Estimated by a model fitted to DFT

When a complex of La on the Zr sublattice and C at a site normally held by Hf at nearest-neighbour separation in Hf0.5Zr0.5O2 in hafnia's polar orthorhombic form, with Hf and Zr in alternate (001) planes is calculated with surrogate HSE06, the stabilization energy of the pair in C_Hf(+2) + La_Zr(0) → C_Hf–La_Zr(+2) is 1.4 eV.
We ran ML-estimated r2SCAN on Sr on the Ge site paired with a Ge vacancy, q = -6 in GeO2 (rutile) and found that its rate-limiting migration barrier is 2.64 eV.
We ran ML-predicted HSE06 on O at an interstitial site immediately neighbouring Re occupying one Hf site in monoclinic HfO2 [P21/c] (remark: shallow levels aren't counted) and found that its (-1/-2) level measured from the valence band maximum is 4.1 eV.
We ran ML-estimated HSE06 on a nearest-neighbor pair of a Cr atom at an interstitial site and B replacing a Zr atom in monoclinic ZrO2 and found that its complex binding energy, B_Zr(0) + Cr_i(+3) → B_Zr–Cr_i(+3) is 1.71 eV.